Surrogate-model predictions

Crystal; Method; Remark; Result
cubic V3Sb(100)/trigonal NiTe2(0001) interface; surrogate r2SCAN+rVV10; -; work of separation per unit area 2.22 J m-2
Pm-3m HoTl(100) on F-43m AlP(110); surrogate r2SCAN+rVV10; this method failed a lab check: work of separation; work of separation per unit area 2.07 J m-2
I4/mmm TaNi2(001) on Pnnm CuSe2(001); surrogate r2SCAN+rVV10; -; work of separation per unit area 3.13 J m-2
tetragonal WSi2(101)/orthorhombic PtGe2(101) interface; surrogate r2SCAN+rVV10; -; work of separation per unit area 2.67 J m-2
cubic TaC(100)/cubic SrPd2(100) interface; surrogate r2SCAN+rVV10; -; work of separation per unit area 2 J m-2
Cu3Au(111)–SiO2(110) (rutile type) interface; surrogate r2SCAN+rVV10; this method failed a lab check: a work of adhesion's change between two substrates; interface separation energy 0.73 J m-2
orthorhombic PtSi(011)/1T-PdTe2(0001) interface; surrogate r2SCAN+rVV10; -; work of separation per unit area 1.23 J m-2
rhombohedral RbSmSe2(10-14)/anti-Ruddlesden-Popper Ca4P2O(001) interface; surrogate r2SCAN+rVV10; -; work of separation per unit area 1.03 J m-2
La(001)–scheelite-type LiYF4(112) interface; surrogate r2SCAN+rVV10; this method failed a lab check: a work of adhesion's change between two substrates; interface separation energy 0.62 J m-2
orthorhombic Mo2C(010)/monoclinic ZrSe3(001) interface; surrogate r2SCAN+rVV10; this method failed a lab check: work of separation; work of separation per unit area 1.9 J m-2
trigonal Ti6O(0001)/hexagonal NiSb(0001) interface; surrogate r2SCAN+rVV10; -; work of separation per unit area 4.34 J m-2
TaN(10-11) (P-6m2)/tetragonal CuBSe2(101) interface; surrogate r2SCAN+rVV10; this method failed a lab check: work of separation; work of separation per unit area 2.35 J m-2
C2/m Ga4GeO8(20-1) on Pnnm InS(010); surrogate r2SCAN+rVV10; -; work of separation per unit area 0.92 J m-2
orthorhombic YGe3(010)/tetragonal CoGa3(100) interface; surrogate r2SCAN+rVV10; -; work of separation per unit area 2.34 J m-2
orthorhombic Ti3B4(001)/α-Ti3AlC2(0001) interface; surrogate r2SCAN+rVV10; -; work of separation per unit area 3.14 J m-2
tetragonal Mn2Au(110)/hexagonal BaAg5(10-10) interface; surrogate r2SCAN+rVV10; -; work of separation per unit area 1.77 J m-2